{"compound": "cubic La6Pu23Se", "space_group": "Fm-3m, No. 225", "method": "ML-r²SCAN", "absorption cross section per particle volume (C_abs/V) for a small sphere immersed in water, 400 to 700 nm [μm²/μm³]": 13.3}
{"compound": "Ge8Te7Se", "space_group": "R3m", "method": "ML-r2SCAN shifted to the HSE06 gap", "lowest photon energy with direct absorption coefficient α_dir ≥ 10 μm⁻¹ [eV]": 1.18}
{"compound": "monoclinic BiSb3S6", "space_group": "Cm, No. 8", "method": "ML-HSE", "predicted band gap with SOC [eV]": 1.13}
{"compound": "Mn6MgSe2", "space_group": "P-62m", "method": "ML-r²SCAN", "absorption cross section per particle volume (C_abs/V) for a small sphere immersed in water, 700 to 1350 nm [μm²/μm³]": 5.80}
{"compound": "Sc5Ag3", "space_group": "Pmn21", "method": "ML-r²SCAN", "elastic stiffness C66 [GPa]": 34.0}
{"compound": "monoclinic GdSc5N6", "space_group": "C2/m, No. 12", "system": "(010) slab, from the bulk band edges", "method": "ML-HSE", "CBM depth below vacuum [eV]": 2.59}
{"compound": "orthorhombic HfZr2IrAu2Al3", "space_group": "Amm2, No. 38", "method": "ML-r²SCAN", "reflectivity at the dip wavelength [%]": 43.7}
{"compound": "triclinic Hf3GeO8", "space_group": "P-1, No. 2", "method": "ML-r2SCAN + SOC", "conduction-band spin-splitting constant α [eV Å]": 0.0000}
{"compound": "Ag2BAsS4", "space_group": "Pmn21", "method": "ML-r²SCAN", "predicted aV (lowest direct gap) [eV]": 0.79}
{"compound": "C(001) (diamond structure)/Nb(110) interface", "method": "ML-r2SCAN+rVV10", "interface distance d_int [Å]": 1.87}
{"compound": "rhombohedral Sc2TiAuN", "space_group": "R-3m, No. 166", "method": "ML-r²SCAN", "first (lowest) plasmon energy [eV]": 12.8}
{"compound": "Gd2GeMoO8", "space_group": "I-4", "method": "ML-r²SCAN", "ΔE to next VB (same spin) [eV]": 0.009}
{"compound": "hexagonal Sc5Sn3Si", "space_group": "P63/mcm, No. 193", "method": "ML-r²SCAN", "remark": "probably metallic, and in good metals electrons carry most of the heat", "theoretical minimum κL [W/m-K]": 0.86}
{"compound": "amorphous Si38Ba33Y29 oxide", "method": "ML-r2SCAN+rVV10", "remark": "a learned potential made the glass", "mean cationic coordination number ⟨CN⟩": 5.82}
{"compound": "triclinic Tl2Zr(AsO4)2", "space_group": "P1, No. 1", "method": "ML-r2SCAN shifted to the HSE06 gap", "reciprocal dispersive power": 28.3}
{"compound": "hexagonal SrCoSn4", "space_group": "P-6m2, No. 187", "method": "ML-r²SCAN", "ρλ product along the best axis [×10⁻¹⁶ Ω m²]": 20.4}